CH7F5N6O2S in P-1
functional: ML-r2SCAN+rVV10
effective mass (holes): 11.0 m₀

KScAl2W2O11 in P6_3/m
functional: ML-r2SCAN
effective mass (holes): 4.5 m₀

SnSiS4 in I-4
functional: an ML model of a calculation of effective masses (r2SCAN on HSE06's structure, without spin-orbit coupling)
mean hole effective mass mh*: 1.75 m₀

Se7H4S3 in C2/c
functional: ML-r2SCAN+rVV10
effective mass (holes): 1.92 m₀

RbIr(CuO4)2 in P-1
functional: ML-r2SCAN
effective mass (holes): 3.3 m₀

Sr6Tb2Pb4O17 in I4/mmm
functional: ML-r2SCAN
effective mass (holes): 1.51 m₀

Ca2LaSbO6 in P2_1/c
functional: ML-r2SCAN
effective mass (holes): 3.8 m₀

CsLiFe2I8 in C2/m
functional: ML-r2SCAN+U+rVV10
effective mass (holes): 1.89 m₀

Zn4O9N in P2_1/c
functional: ML-r2SCAN+rVV10
effective mass (holes): 4.6 m₀

ZnB2Se4 in Pban
functional: ML-r2SCAN+rVV10
effective mass (holes): 0.76 m₀

Ba7Al4S13 in Ibca
functional: ML-r2SCAN+rVV10
effective mass (holes): 3.7 m₀

CsOBr·2H2O in Pca2_1
functional: ML-r2SCAN
effective mass (holes): 6.7 m₀

AuSeCl7 in P-1
functional: ML-r2SCAN+rVV10
effective mass (holes): 3.9 m₀

CsPrTe2 in P1
functional: ML-r2SCAN+rVV10
effective mass (holes): 0.71 m₀

Na2KUTe4 in P2/m
functional: ML-r2SCAN+rVV10
effective mass (holes): 1.68 m₀

K2CaBe2Cl8 in P-1
functional: ML-r2SCAN
effective mass (holes): 6.9 m₀

Ti2ICl5 in Amm2
functional: ML-r2SCAN+U+rVV10
effective mass (holes): 2.65 m₀

Mn3SiSe5 in P-1
functional: ML-r2SCAN+rVV10
effective mass (holes): 1.15 m₀

NaCHN4·H2O in Pmma
functional: ML-r2SCAN
effective mass (holes): 4.7 m₀

GaAs3(PO4)6 in R3
functional: ML-r2SCAN
effective mass (holes): 8.7 m₀

PdCo2O4 in I4_1/amd
functional: ML-r2SCAN+U
effective mass (holes): 2.68 m₀

HgBrF in I4/mcm
functional: ML-r2SCAN
effective mass (holes): 1.85 m₀

La2Tl2Zn2Sn2Sb2O17 in Fmm2
functional: ML-r2SCAN
effective mass (holes): 3.4 m₀

ZnAl2Cl8 in Pc
functional: ML-r2SCAN+rVV10
effective mass (holes): 9.9 m₀

Ba2GdCu2NbO8 in P2_1/c
functional: ML-r2SCAN
effective mass (holes): 0.86 m₀

In3GaP4 in P-43m
functional: ML-HSE06 with spin-orbit coupling where it matters, averaged at 300 K, over all directions
direction-averaged hole mass from HSE06: 0.51 m₀

Sr2Ge2Se5 in P2_1/c
functional: ML-r2SCAN+rVV10
effective mass (holes): 1.40 m₀

V15RuP64 in C2
functional: ML-r2SCAN
effective mass (holes): 3.9 m₀

CaMg5Se6 in C2/m
functional: ML-HSE06+SOC
effective mass (holes): 0.77 m₀

Rb4V6O12(TeO6)(TeO3)2 in R-3c
functional: ML-r2SCAN
effective mass (holes): 18.8 m₀

TiMnFe2Co2O8 in P1
functional: ML-r2SCAN+U
effective mass (holes): 7.9 m₀

CsPtH2Cl8 in P-1
functional: ML-r2SCAN+rVV10
effective mass (holes): 8.2 m₀